Estimates from a network trained on simulations for real and hypothetical materials (not calculations).

Within ML-r²SCAN, monoclinic Y₄Ca₃O₉ in P2₁, No. 4 (temperature: 300) is found to have a lattice contribution to the thermal conductivity at 300 K (directional average, single isotope per element, r2SCAN + BTE) of 2.47 W/mK. C6H11O5N in P1 was studied in ML-r²SCAN, where its lattice contribution to the thermal conductivity at 300 K (directional average, single isotope per element, r2SCAN + BTE) equals 2.01 W/mK. orthorhombic Bi₂CaBa₃O₉ in Immm, No. 71 (300 K) was studied in ML-r²SCAN, where its κL (isotopically pure) equals 1.33 W/mK. Within ML-r²SCAN, Na2MgGeSe4 in I-4 is found to have a lattice contribution to the thermal conductivity at 300 K (directional average, single isotope per element, r2SCAN + BTE) of 0.81 W/mK. triclinic NbLuO₄ in P-1, No. 2 was studied in ML-r²SCAN, where its lattice contribution to the thermal conductivity at 300 K (directional average, single isotope per element, r2SCAN + BTE) equals 4.5 W/mK. rhombohedral LiGeS in R-3m, No. 166 (temperature: 300) was studied in ML-r²SCAN, where its lattice contribution to the thermal conductivity at 300 K (directional average, single isotope per element, r2SCAN + BTE) equals 6.0 W/mK. Within ML-r2SCAN+rVV10, triclinic AsTeS₂ in P1, No. 1 is found to have a lattice contribution to the thermal conductivity at 300 K (directional average, single isotope per element, r2SCAN + BTE) of 0.60 W/mK. Within ML-r²SCAN, CaOF in C2/m is found to have a lattice contribution to the thermal conductivity at 300 K (directional average, single isotope per element, r2SCAN + BTE) of 9.3 W/mK. tetragonal GaInLi₂Te₄ in I-42m, No. 121 (300 K) was studied in ML-r2SCAN+rVV10, where its κL (isotopically pure) equals 5.6 W/mK. Within ML-r²SCAN, tetragonal SnAl₂S in I-42d, No. 122 (temperature: 300) is found to have a lattice contribution to the thermal conductivity at 300 K (directional average, single isotope per element, r2SCAN + BTE) of 9.6 W/mK. Within ML-r2SCAN+rVV10, tetragonal InZn₂CuS₄ in I-42m, No. 121 (temperature: 300) is found to have a lattice contribution to the thermal conductivity at 300 K (directional average, single isotope per element, r2SCAN + BTE) of 15.0 W/mK. Within ML-r2SCAN+rVV10, triclinic Be₂Mg₄LaNa₃O₉ in P-1, No. 2 is found to have a lattice contribution to the thermal conductivity at 300 K (directional average, single isotope per element, r2SCAN + BTE) of 2.47 W/mK. Within ML-r²SCAN, rhombohedral Ni₂CoSc₄Rb₄Sb₂O₁₆ in R3, No. 146 (300 K) is found to have a κL (isotopically pure) of 5.1 W/mK. Within ML-r²SCAN, rhombohedral CsZn₂BO₃Br₂ in R32, No. 155 (300 K) is found to have a κL (isotopically pure) of 0.83 W/mK. monoclinic AgInRbF₆ in Cm, No. 8 (300 K) was studied in ML-r²SCAN, where its κL (isotopically pure) equals 0.90 W/mK. Within ML-r2SCAN+rVV10, orthorhombic Sn₂Ga₂₃As₂₃ in Pmm2, No. 25 (temperature: 300) is found to have a lattice contribution to the thermal conductivity at 300 K (directional average, single isotope per element, r2SCAN + BTE) of 17.3 W/mK. Within ML-r²SCAN, triclinic Ba₃P₂Se₄O₄ in P-1, No. 2 (300 K) is found to have a κL (isotopically pure) of 0.55 W/mK. Within ML-r2SCAN+D4, Sr4Li2Al2TeAs4Se in P212121 (temperature: 300) is found to have a lattice contribution to the thermal conductivity at 300 K (directional average, single isotope per element, r2SCAN + BTE) of 2.21 W/mK. Within ML-r²SCAN, triclinic Mo₈Bi₃CrO₂₈ in P-1, No. 2 (300 K) is found to have a κL (isotopically pure) of 1.99 W/mK. Within ML-r2SCAN+rVV10, Bi2SeS2 in R-3m (temperature: 300) is found to have a lattice contribution to the thermal conductivity at 300 K (directional average, single isotope per element, r2SCAN + BTE) of 2.37 W/mK. Within ML-r2SCAN+rVV10, orthorhombic MoS₂O₉ in Pmc2₁, No. 26 is found to have a lattice contribution to the thermal conductivity at 300 K (directional average, single isotope per element, r2SCAN + BTE) of 1.24 W/mK. Within ML-r²SCAN, triclinic Zr₇SiO₁₆ in P1, No. 1 (300 K) is found to have a κL (isotopically pure) of 3.3 W/mK. hexagonal AlNiY₃Se₇ in P6₃, No. 173 (300 K) was studied in ML-r²SCAN, where its κL (isotopically pure) equals 1.13 W/mK. Within ML-r²SCAN, monoclinic Sn₄MgBa₃O₁₂ in Pm, No. 6 (300 K) is found to have a κL (isotopically pure) of 5.1 W/mK. monoclinic AlBi₅Si₂O₁₃ in Pm, No. 6 was studied in ML-r²SCAN, where its lattice contribution to the thermal conductivity at 300 K (directional average, single isotope per element, r2SCAN + BTE) equals 1.24 W/mK. Within ML-r²SCAN, rhombohedral ScInB₂S₆ in R-3, No. 148 is found to have a lattice contribution to the thermal conductivity at 300 K (directional average, single isotope per element, r2SCAN + BTE) of 3.7 W/mK. rhombohedral Bi₄Te₃S₃ in R-3m, No. 166 was studied in ML-r2SCAN+rVV10, where its lattice contribution to the thermal conductivity at 300 K (directional average, single isotope per element, r2SCAN + BTE) equals 1.80 W/mK. rhombohedral SrCo₃C₄Br₁₂ in R3, No. 146 (300 K) was studied in ML-r2SCAN+U, where its κL (isotopically pure) equals 0.45 W/mK. Within ML-r2SCAN+rVV10, triclinic C₆H₁₈N₄O₇S₂ in P-1, No. 2 (300 K) is found to have a κL (isotopically pure) of 1.41 W/mK. Pu(PO4)F in C2/m (at 300 K) was studied in ML-r2SCAN+U, where its κL (isotopically pure) equals 3.6 W/mK. monoclinic AlLiCs₂O₃ in P2₁/m, No. 11 was studied in ML-r²SCAN, where its lattice contribution to the thermal conductivity at 300 K (directional average, single isotope per element, r2SCAN + BTE) equals 1.34 W/mK. Within ML-r²SCAN, monoclinic Al₄MgCaC₄ in P2₁, No. 4 (300 K) is found to have a κL (isotopically pure) of 12.4 W/mK.